Properties predicted by machine learning for possibly hypothetical materials (not first-principles results)

formula  symmetry  case  theory  remark  result
SiF₄ (silicon tetrafluoride)  C2/c  -  ML-r2SCAN  -  electronic permittivity by r2SCAN 1.9
As (arsenic)  R3̄m  dilute solid solution of chromium  ML-r²SCAN+rVV10  -  heat of solution from its element 0.4 eV
NiRu₃Ga₄  Im3̄m  (100) facet  an ML model of the study of adsorption in HSE06 (starting from r²SCAN's structures)  -  adsorption energy of CO by HSE06 -2.2 eV
HgW₂S₄  R3  -  ML-HSE06  -  electronic permittivity 11
film of Mo (110) on layered boron nitride-structured BN (0001)  -  -  ML-r²SCAN+rVV10 with HSE06 band edges  -  electron barrier 2.7 eV
Lu₃Rh₉Sn₃Si₂  P6̄2m  -  ML-r2SCAN  -  shear modulus 79 GPa
Hf₀.₅₆Si₀.₄₄O₀.₉₂N₀.₇₂ glass  -  -  ML-r²SCAN+rVV10  a learned potential made the glass  Young's modulus 149 GPa
La₆Bi₂SbTe₃  C2/m  -  ML-r²SCAN+rVV10  -  estimated band gap 0.0 eV
AgGaCl4  I-4  -  ML-r²SCAN+rVV10  -  electron effective mass 0.5 electron masses
Ag(111) on YF3(010) (β-YF3 structure)  -  -  ML-r²SCAN+rVV10  this method failed a lab check  work of separation 0.4 J/m²
VOs₃BeB₇  P6₃mc  interchange of one Os atom and one Be atom, charge: 0  ML-r2SCAN  -  energy to exchange two nearby atoms 1.6 eV
Pnma BaBr2(001) on P4/nmm CaHI(001)  -  -  ML-r²SCAN+rVV10 with HSE06 band edges  -  valence offset (film less substrate) 0.2 eV
Ibam Ba2ZnSb2(110) on I41/amd ScVO4(101)  -  -  ML-r²SCAN+rVV10 with HSE06 band edges  -  valence offset (film less substrate) 4.0 eV
amorphous Y91Si9 oxide  -  -  ML-r²SCAN+rVV10  a learned potential made the glass  formation energy -3.8 eV/atom
film of CuPd (110) on LaPO₄ (010)  -  -  ML-r²SCAN+rVV10  this method failed a lab check  work of separation 0.7 J/m²
β-Al0.5In0.5GaO3/β-Al0.25Ga1.75O3 on β-In2O3(010)  -  -  an ML model of a dielectric-dependent hybrid with spin–orbit coupling  this method failed a lab check  electron barrier from the first layer into the second 0.1 eV